Machine-learning estimates for possibly hypothetical materials (not simulated directly)

[ML-r2SCAN+rVV10] As4Se3Te3 (P21/m), neutral Te vacancy, Te-rich: energy of formation = 0.98 eV
[ML-DFT (r2SCAN)] trigonal strontium metatantalate (P-31m, trigonal), neutral tantalum vacancy (V_Ta), Ta-rich conditions: energy of formation = 15.75 eV
[ML-DFT (r2SCAN)] Ti4Ta2C5 (C2/m), neutral Ti vacancy, Ti-rich: energy of formation = 5.80 eV
[ML-DFT (r2SCAN)] monoclinic tristrontium aluminate (C2/m, monoclinic), neutral aluminum vacancy (V_Al), Al-rich conditions: energy of formation = 10.86 eV
[ML-r2SCAN+rVV10] tetragonal Pb4In2Te2Se5 (P4/mbm, tetragonal), neutral selenium vacancy (V_Se), Se-rich conditions: energy of formation = 2.10 eV
[ML-DFT (r2SCAN)] orthorhombic LaZn2Ga (Pnma, orthorhombic), neutral lanthanum vacancy (V_La), La-rich conditions: energy of formation = 3.34 eV
[ML-DFT (r2SCAN)] orthorhombic SrMgSiO4 (Pnma, orthorhombic), neutral silicon vacancy (V_Si), Si-rich conditions: energy of formation = 13.32 eV
[ML-DFT (r2SCAN)] CdSc2S4 (Imma), neutral S vacancy, S-rich: energy of formation = 3.16 eV
[ML-DFT (r2SCAN)] tetragonal Hf2TiAlN (P4/mmm, tetragonal), neutral nitrogen vacancy (V_N), N-rich conditions: energy of formation = 4.01 eV
[ML-DFT (r2SCAN)] rhombohedral Li5Ti3S8 (R-3m, rhombohedral), neutral lithium vacancy (V_Li), Li-rich conditions: energy of formation = 2.30 eV
[ML-DFT (r2SCAN)] rhombohedral lanthanum iron oxide (R-3m, rhombohedral), neutral lanthanum vacancy (V_La), La-rich conditions: energy of formation = 11.25 eV
[ML-DFT (r2SCAN)] SrAl4O7 (C2/c), neutral Sr vacancy, Sr-rich: energy of formation = 11.10 eV
[ML-DFT (r2SCAN)] monoclinic Pd2As2O7 (C2/m, monoclinic), neutral oxygen vacancy (V_O), O-rich conditions: energy of formation = 1.58 eV
[ML-DFT (r2SCAN)] hexagonal Hf2BaN3 (P63/mmc, hexagonal), neutral nitrogen vacancy (V_N), N-rich conditions: energy of formation = 3.85 eV
[ML-DFT (r2SCAN)] orthorhombic Cs2AgAs (Cmcm, orthorhombic), neutral silver vacancy (V_Ag), Ag-rich conditions: energy of formation = 1.21 eV
[ML-DFT (r2SCAN)] orthorhombic BaSi6N8 (Imm2, orthorhombic), neutral barium vacancy (V_Ba), Ba-rich conditions: energy of formation = 8.12 eV